Learned estimates of DFT results for possibly hypothetical materials (not first-principles results).

ML-r²SCAN gives monoclinic ZnHPTeO6 [P21] (T/K = 300) a frequency ω at which the normalized cumulative κ_L reaches 50% of 43.3 cm^-1.